Surrogate-model predictions

At the ML-estimated r2SCAN+rVV10 level, Fm-3m Co2MnSn(100) on Fm-3m NdSb(100) shows a work of separation per unit area of 2.47 J/m^2.
At the ML-estimated r2SCAN+rVV10 level, Fm-3m ScS(100) on Pm-3n Mo3Ge(100) shows a work of separation per unit area of 2 J/m^2.
According to ML-estimated r2SCAN+rVV10, Al(111) on ScN(001) (rock salt structure) (remark: this method failed its lab check) has an interface separation energy of 1.17 J/m^2.
According to ML-estimated r2SCAN+rVV10, Pbcn W2C(101) on P-3m1 CaO2H2(0001) (remark: this method failed a lab check: work of separation) has a work of separation per unit area of 0.9 J/m^2.
At the ML-estimated r2SCAN+rVV10 level, Pm-3m HfRu(110) on P42/nmc ZrO2(100) (remark: this method failed a lab check: work of separation) shows a work of separation per unit area of 2.08 J/m^2.
At the ML-estimated r2SCAN+rVV10 level, Fm-3m Cu(100) on C2/m Gd3BiO3(100) (remark: this method failed a lab check: work of separation) shows a work of separation per unit area of 1.52 J/m^2.
According to ML-estimated r2SCAN+rVV10, I4/mcm Ta2B(101) on Pbam Bi2Al4O9(010) (remark: this method failed a lab check: work of separation) has a work of separation per unit area of 2.56 J/m^2.
At the ML-estimated r2SCAN+rVV10 level, P4132 Mo3Al2C(110) on F-43m BAs(110) (remark: this method failed a lab check: work of separation) shows a work of separation per unit area of 2.41 J/m^2.
At the ML-estimated r2SCAN+rVV10 level, Pm-3m Ti3InN(100) on P63/mmc VP(10-10) shows a work of separation per unit area of 3.06 J/m^2.
At the ML-estimated r2SCAN+rVV10 level, an Au(001) coating on TiAl-terminated Ti3AlC(001) (antiperovskite type) (remark: this method has passed no lab check, and failed one on pairs that react) shows an interface separation energy of 3.18 J/m^2.
According to ML-estimated r2SCAN+rVV10, Pm-3m FeCo(110) on Fm-3m TiC(100) has a work of separation per unit area of 3.42 J/m^2.
At the ML-estimated r2SCAN+rVV10 level, Fm-3m Pt(111) on P42/mnm CrO2(100) shows a work of separation per unit area of 1.48 J/m^2.
At the ML-estimated r2SCAN+rVV10 level, Immm Nb3B4(001) on R-3m RbLaSe2(0001) (remark: this method failed a lab check: work of separation) shows a work of separation per unit area of 0.25 J/m^2.
At the ML-estimated r2SCAN+rVV10 level, Pn-3m SiC2N4(100) on C2/m CuNbO3(110) shows a work of separation per unit area of 2.08 J/m^2.
At the ML-estimated r2SCAN+rVV10 level, P-3m1 SrMg2N2(0001) on Fdd2 Ba3P4(100) shows a work of separation per unit area of 0.88 J/m^2.
At the ML-estimated r2SCAN+rVV10 level, Pm-3m YZn(111) on C2/m Ga4GeO8(20-1) (remark: this method failed a lab check: work of separation) shows a work of separation per unit area of 1.42 J/m^2.
At the ML-estimated r2SCAN+rVV10 level, I4/mcm Mo5Ge3(100) on I41/amd MoB(001) shows a work of separation per unit area of 2.71 J/m^2.
At the ML-estimated r2SCAN+rVV10 level, a Sr(111) coating on KMgF3(110) (cubic perovskite type) (remark: this method failed a lab check: a work of adhesion's change between two substrates) shows an interface separation energy of 0.54 J/m^2.
According to ML-estimated r2SCAN+rVV10, P4/mmm TiAl(110) on Pm-3m LuPd(110) has a work of separation per unit area of 2.45 J/m^2.
According to ML-estimated r2SCAN+rVV10, P63/mmc Mo2GaC(0001) on Fm-3m Na2S(111) (remark: this method failed a lab check: work of separation) has a work of separation per unit area of 0.96 J/m^2.
At the ML-estimated r2SCAN+rVV10 level, Pnma FeB(110) on Ama2 Sr2SnS4(100) (remark: this method failed a lab check: work of separation) shows a work of separation per unit area of 0.69 J/m^2.
At the ML-estimated r2SCAN+rVV10 level, Pnma ZrGe(001) on Cmcm Pd3Te2(110) shows a work of separation per unit area of 2.26 J/m^2.
At the ML-estimated r2SCAN+rVV10 level, Pm-3m ThRh3(110) on I4/mmm La2O2Te(103) (remark: this method failed a lab check: work of separation) shows a work of separation per unit area of 1.95 J/m^2.
According to ML-estimated r2SCAN+rVV10, Pn-3m Cu2O(111) on R-3m Ca2Pt3O8(0001) has a work of separation per unit area of 1.37 J/m^2.